Machine-learning estimates, not calculations

Compound & Method & Remark & Work of separation W_sep [J m-2] \\
\hline
Nb3Sn(100) on top of NaH(100) & surrogate r2SCAN+rVV10 & this method failed a lab check: work of separation & 1.12 \\
LuIr2(110) on top of InAs(110) & surrogate r2SCAN+rVV10 & this method failed a lab check: work of separation & 2.49 \\
AuSn4(010) on top of As(0001) & surrogate r2SCAN+rVV10 & - & 0.54 \\
R-3m PdCoO2(01-12) on P63/mcm Y5Si3(10-10) & surrogate r2SCAN+rVV10 & - & 3.36 \\
B6As(01-12) on top of MnPS3(001) & surrogate r2SCAN+rVV10 & - & 1.07 \\
HfSi2(001) on top of ZrH2(101) & surrogate r2SCAN+rVV10 & - & 2.22 \\
Os(0001) on VN(001) (rock salt structure) & surrogate r2SCAN+rVV10 & this method has passed no lab check, and failed one on pairs that react & 2.85 \\
ZnSnAs2(110) on top of IrP3(110) & surrogate r2SCAN+rVV10 & - & 1.74 \\
Pt2Ge3(001) on top of Ca(111) & surrogate r2SCAN+rVV10 & - & 2.4 \\
SrPd2(111) on top of In6WO12(0001) & surrogate r2SCAN+rVV10 & this method failed a lab check: work of separation & 1.38 \\
Im-3m V(100) on Pm-3m MgAg(100) & surrogate r2SCAN+rVV10 & - & 2.55 \\
WN(0001) on top of MgPdF6(0001) & surrogate r2SCAN+rVV10 & this method failed a lab check: work of separation & 4.66 \\